AlNb4PTa2 (P-6m2, hexagonal) was studied in ML-r²SCAN, where its plasma frequency ωp equals 3.50 eV.
Within ML-r²SCAN, a Tl3W gate electrode on a-Al2O3 (remark: a learned potential made the glass; this method failed a lab check) is found to have an effective metal work function of 3.84 eV.
Al2LiMg2PS4 (P-1, triclinic) was studied in ML-r²SCAN, where its r2SCAN high-frequency relative permittivity equals 4.35.
a V3Ir contact on AlN(0001) was studied in ML-r2SCAN with HSE06 band edges (remark: this method failed a lab check), where its n-SBH equals 2.63 eV.